Predictions of a model fitted to DFT for real and hypothetical materials (not simulated directly).

Crystal & Symmetry & Theory & Result \\
\hline
monoclinic SnPO$_4$ & #8 & ML-DFT-HSE06 & refraction index 1.79 \\
W6H12N4OTe & P-1 & ML-r2SCAN+rVV10 shifted to the HSE06 gap & estimated absorption threshold measured from the band-gap energy 0.237 eV \\
K2EuSiSe5 & P21/c & ML-DFT-r2SCAN & electronic band gap at the r2SCAN level without SOC 0.51 eV \\
hexagonal K$_4$Ta$_2$Nb$_2$NiS$_{12}$ & #193 & ML-r2SCAN+rVV10 & magnetization M 0.000 μ_B/atom \\